{"formula": "KTaO3/Ba0.5Pb0.5Zr0.5Ge0.5O3 on SrTiO3(001)", "xc": "an ML model of a dielectric-dependent hybrid + SOC", "remark": "this method failed a lab check", "hole barrier from the first layer into the second [eV]": -0.90}
{"formula": "TaCaAsO6", "sg": "R32", "xc": "ML-r2SCAN meta-GGA", "remark": "without LO-TO splitting", "top optical phonon [cm⁻¹]": 780}
{"formula": "MgLa3O", "sg": "Pm-3m", "xc": "ML-r2SCAN meta-GGA", "resistivity at 300 K [μΩ cm]": 27.1}
{"formula": "Ca", "sg": "P6_3/mmc", "case": "isolated Al impurity", "xc": "ML-r2SCAN meta-GGA", "heat of solution from its element [eV]": -0.17}
{"formula": "PdNiLa", "sg": "Immm", "xc": "ML-r2SCAN meta-GGA", "plasma frequency [eV]": 3.13}
{"formula": "Al4CdSb4Se", "sg": "P4_2/nnm", "case": "(110) face", "xc": "ML-r2SCAN+rVV10", "surface energy [J/m²]": 0.64}
{"formula": "LaAs2", "sg": "P2_1/c", "case": "Se substituting for As, in the growth that favours it most", "xc": "ML-r2SCAN+rVV10 with HSE06 band edges", "remark": "further charges may be stable", "formation energy with Fermi level in mid gap [eV]": 0.86}
{"formula": "tungsten mononitride (10-10) on top of silver indium telluride (001)", "xc": "ML-r2SCAN+rVV10", "remark": "this method failed a lab check", "work of separation [J/m²]": 0.40}
{"formula": "ZnMgSrP2", "sg": "P3m1", "xc": "ML-LAK", "estimated band gap [eV]": 1.71}
{"formula": "VSbSe2Cl", "sg": "C2/m", "xc": "ML-G0W0 with spin-orbit coupling", "estimated band gap [eV]": 1.18}
{"formula": "LaNiS3", "sg": "P21/m", "xc": "ML-r2SCAN meta-GGA", "bulk modulus [GPa]": 73}
{"formula": "Ir3Ru on an amorphous alumina substrate", "xc": "ML-r2SCAN meta-GGA", "remark": "a learned potential made the glass", "unrelaxed work of separation [J/m²]": 1.53}
{"formula": "indium oxide (11−20) (corundum structure)–aluminum(111) interface", "xc": "ML-r2SCAN+rVV10", "remark": "this method failed a lab check", "work of separation [J/m²]": 1.92}
{"formula": "Ga0.875Al0.125N/gallium antimonide, coherently strained to (0001)-oriented GaN", "xc": "ML-HSE06 + SOC", "remark": "this method failed a lab check", "hole barrier from the first layer into the second [eV]": -1.96}
{"formula": "amorphous tungsten-cobalt-boron (63 at.% W, 23 at.% Co and 14 at.% B)", "xc": "ML-r2SCAN meta-GGA", "remark": "a learned potential made the glass", "density [g/cm³]": 16.10}
{"formula": "Cd3ThP2Se2", "sg": "R3m", "xc": "ML-r2SCAN and r2SCAN+rVV10", "static permittivity": 13.7}
{"formula": "Ge3Sr3PdO8", "sg": "R-3m", "xc": "ML-r2SCAN meta-GGA", "estimated band gap [eV]": 1.09}
{"formula": "AuBiPb3SeS4", "sg": "Cm", "case": "missing Au atom", "xc": "ML-r2SCAN with HSE06 band edges", "remark": "further charges may be stable", "transition level above valence band (+1/0) [eV]": 0.16}
{"formula": "glassy Ba24.2Si14Ta4.2O47.2N10.4", "xc": "ML-r2SCAN meta-GGA", "remark": "a learned potential made the glass", "formation energy [eV/atom]": -2.74}
{"formula": "As", "sg": "R-3m", "case": "isolated Co impurity", "xc": "ML-r2SCAN+rVV10", "heat of solution from its element [eV]": 0.95}
{"formula": "MnNaRb2F6", "sg": "C2/m", "xc": "ML-r2SCAN+U and HSE06", "static permittivity": 6.40}
{"formula": "BeSrO2", "sg": "I-42d", "case": "(102) face, from the bulk band edges", "xc": "ML-r2SCAN+rVV10", "ionization potential [eV]": 4.67}
{"formula": "Ti12ZnB2Pt2N6", "sg": "C2/m", "xc": "ML-r2SCAN meta-GGA", "estimated band gap [eV]": 0.00}
{"formula": "K2YbO2F4", "sg": "C2/m", "xc": "ML-HSE06 hybrid DFT", "estimated band gap [eV]": 3.11}